# Predictions of a model fitted to DFT for possibly hypothetical materials

At the ML-r2SCAN level, ordered In0.125Al0.875P [Cm, #8] shows a hole mass of 0.72 m_e.
According to ML-r2SCAN, Ag2InBSe4 [P-1, #2] has an electronic permittivity of 7.84.
At the ML-r2SCAN+rVV10 level, NaInCl2 [Cm, #8] shows a hole mass of 0.76 m_e.
At the ML-HSE06+SOC level, the junction between In0.8125Al0.1875As0.875Sb0.125 and In0.4375Al0.125Ga0.4375As0.75Sb0.25 (substrate: InAs0.625Sb0.375(110)) (remark: this method failed a lab check) shows a hole barrier from the first layer into the second of -0.19 eV.
According to ML-r2SCAN+rVV10, Cr3C2 (001) (Pnma) on top of TbAs (100) (Fm-3m) (remark: this method failed a lab check) has a work of separation of 2.33 J/m².
At the ML-r2SCAN level, Sr2Ga25Ni2Pd3 [Pmmn, #59] shows a plasma frequency of 3.94 eV.
At the ML-r2SCAN level, Ge (111) contacted by Ni3Sn4 shows an interface energy of 0.70 J/m².
At the ML-r2SCAN level, Ta3V5Fe3MoAu [P-6m2, #187] shows a plasma frequency of 2.31 eV.
At the ML-r2SCAN+rVV10 level, MgZrZnSiTe6 [Cmc21, #36] shows a hole mass of 0.61 m_e.
According to ML-r2SCAN, La5Zr5Ga3Ni2 [Cmm2] has a shear modulus of 27.5 GPa.
According to ML-r2SCAN+U, Sr4CrP3O12 [Ama2, #40] has a predicted band gap of 2.99 eV.
According to ML-r2SCAN+D3, amorphous Ga26Te34S40 (remark: a learned potential made the glass) has a formation energy of -0.36 eV/atom.
According to ML-r2SCAN+rVV10, amorphous 77TiO2–11ZnO–9SnO2–3GeO2 (mol%) (remark: a learned potential made the glass) has a density of 4.37 g/cm³.
According to ML-r2SCAN, the (100) surface of FeGaSiO5 [Pnma] (from the bulk band edges) has an ionization potential of 8.27 eV.
At the ML-r2SCAN level, Fe7Pt2(12-33) surface [P-3m1, #164] shows a work function of 4.31 eV.
According to ML-r2SCAN with HSE06 band edges, Ge (111) contacted by CaAl2 (remark: this method failed a lab check) has an electron barrier of 0.48 eV.
According to ML-r2SCAN with HSE06's shift, amorphous 37.9Bi2O3–45.5SiO2–16.6HfO2 (mol%) (remark: a learned potential made the glass; this method failed a lab check) has a predicted Tauc gap of 3.85 eV.
According to ML-r2SCAN with HSE06 band edges, Li substituting for Sr (Li_Sr) in SrGa2O4 [P21/c, #14] (remark: further charges may be stable) has a transition level above valence band (0/-1) of 1.58 eV.
According to ML-r2SCAN+rVV10, monolayer HfSe2 on Al(111) has a unrelaxed work of separation of 0.49 J/m².
At the ML-r2SCAN, from the Fermi surface level, La3TiN4 [Pmn21, #31] shows a mean plasma frequency of 1.42 eV.
At the ML-r2SCAN+U level, CaMgMn2O5 [P4/mmm, #123] shows a hole mass of 2.06 m_e.
At the ML-HSE06+SOC level, the junction between Hg0.5625Cd0.0625Mg0.375Te and CdMgTe (87.5% Cd) (substrate: CdTe(001)) (remark: this method failed a lab check) shows an electron barrier from the first layer into the second of 0.47 eV.
At the ML-r2SCAN level, Co2PtAl3 [P4/mmm, #123] shows a bulk modulus of 189 GPa.
At the ML-PBEsol+SOC level, CuTi3 [Pm-3m] shows a resistivity at 300 K of 71 μΩ cm.